Estimates, from a fitted model

Each compound, then its ML-estimated formation enthalpy [eV/atom]
InEu2I3Br6: -1.52
LiCuSe [P4/nmm]: -0.80
RhFe5: -0.05
CeSeO4: -2.32
Sc6K2SiS12: -1.93
Ge0.83Si0.17O2: -2.16
silver tellurate (Ag2TeO4): -0.75
Co5Rh: -0.01